Surrogate-model predictions

ML-predicted HSE06 gives interstitial Be next to interstitial F in HfZrO4 (Pc) (an ordered alloy) a binding energy (attraction positive) for Be_i(+2) + F_i(-1) → Be_i–F_i(+1) of 0.72 eV. estimated HSE06 gives the Li interstitial paired with a single Al atom replacing C at nearest-neighbour distance in 4H-SiC a pair binding energy (Al_C(+1) + Li_i(+1) → Al_C–Li_i(+2)) of 0.32 eV. estimated HSE06 gives the nearest-neighbour pair of Sb occupying one Al site and the V_Al defect in α-Al2O3 a binding energy, neutral complex from neutral partners of 8.47 eV. ML-estimated HSE06 gives interstitial F beside a N vacancy in wurtzite GaN an equilibrium binding energy at mid-gap of 1.72 eV. ML-estimated HSE06 predicts that Al occupying one C site in the first coordination shell of one Sr atom in place of a host C atom in diamond (remark: shallow levels aren't counted) has a +2/+1 charge-state transition energy above the VBM of 0.18 eV. ML-estimated HSE06 gives the Fe_i defect as a nearest neighbour of the C_O substitutional defect in bixbyite In2O3 a binding energy (positive if they attract) (Fermi level at the host's own trapped hole's level) of -3.65 eV. ML-estimated HSE06 predicts that the Ge_Zn-V_Zn complex in zinc-blende ZnTe (remark: shallow levels aren't counted) has a 0/-2 level, VBM-referenced of 1.45 eV. estimated HSE06 predicts that Ga at a B site paired with W replacing a B atom in hexagonal BN has a binding energy for Ga_B(0) + W_B(-1) → Ga_B–W_B(-1) of 1.1 eV. surrogate HSE06 predicts that cobalt migration by the interstitial mechanism in ZnSe (F-43m) (zinc-blende, charge 0) has a hopping barrier for long-range diffusion of 0.28 eV. surrogate HSE06 gives a complex of carbon substituting for titanium and a Zn_Ti substitution in anatase TiO2 (I41/amd) (remark: shallow levels aren't counted) a 0/-2 ionization level above the VBM of 1.31 eV. ML-predicted HSE06 gives As on O's site next to Y on Zr's site in monoclinic ZrO2 a reaction energy gain for As_O(-1) + Y_Zr(-1) → As_O–Y_Zr(-2) of -0.18 eV. surrogate HSE06 predicts that a single Be interstitial and Fe on the Ga sublattice side by side in cubic GaAs has a stabilization energy of the pair in Fe_Ga(-1) + Be_i(+2) → Fe_Ga–Be_i(+1) of 1.15 eV. ML-estimated r2SCAN predicts that I migration by the interstitial mechanism in MgO (Fm-3m) (rock-salt, charge -1) has a migration barrier of 1.69 eV. ML-estimated HSE06 predicts that a complex of a Ca atom occupying a Mo site and a F atom occupying a S site in 2H-MoS2 (P63/mmc) has a Fermi-level-dependent binding energy at the conduction band's bottom of 1.2 eV. ML-estimated HSE06 gives the Te_Si-Cu_i complex in diamond cubic Si (Fd-3m) a complex binding energy, Te_Si(+1) + Cu_i(+1) → Te_Si–Cu_i(+2) of -0.11 eV. ML-HSE06 predicts that substitutional hafnium on the yttrium sublattice paired with a K_i interstitial in cubic Y2O3 (Ia-3) (remark: shallow levels aren't counted) has a transition level for +2/+1 relative to the VBM of 4.88 eV. ML-estimated HSE06 gives the nearest-neighbour pair of Ga substituting for Si and the Si_N substitutional defect in β-Si3N4 (P63/m) (remark: shallow levels aren't counted) a ε(+4/+3) − E_V of 0.27 eV. surrogate HSE06 predicts that a nearest-neighbor pair of silicon on the tungsten site and boron on the tungsten site in tungstenite (WS2) (P63/mmc) has a binding energy (positive if they attract) (B_W(-2) + Si_W(-1) → B_W–Si_W(-3)) of -0.3 eV. ML-HSE06 predicts that As migration by the vacancy mechanism in Sc2O3 (Ia-3) (bixbyite, on Sc's site, paired with a vacancy of Sc, charge -1) has a hopping barrier for long-range diffusion of 2.64 eV. ML-predicted HSE06 gives substitutional Cd on the Ge sublattice paired with S at a Si site in zinc-blende SiGe (F-43m) (an ordered alloy) a binding energy (positive if they attract) (Cd_Ge(-2) + S_Si(+2) → Cd_Ge–S_Si(0)) of 2.08 eV. estimated HSE06 predicts that the Mg_Ge-Na_Ge complex in α-quartz GeO2 (P3121) has a fixed-charge binding energy for Mg_Ge(-2) + Na_Ge(-1) → Mg_Ge–Na_Ge(-3) of 0.66 eV. surrogate HSE06 gives the nearest-neighbour pair of the F interstitial and the Ca_Ga substitutional defect in β-Ga2O3 a fixed-charge binding energy (q = -1) of 0.67 eV. ML-predicted HSE06 predicts that Zr on La's site next to interstitial Cr in hexagonal La2O3 (P-3m1) has a defect-pair binding energy for Zr_La(+1) + Cr_i(+4) → Zr_La–Cr_i(+5) of 0.35 eV. ML-predicted HSE06 predicts that Ta on the Zn site beside substitutional B on the Zn sublattice in zinc-blende ZnS (remark: shallow levels aren't counted) has a transition level above valence band (+2/+1) of 2.43 eV.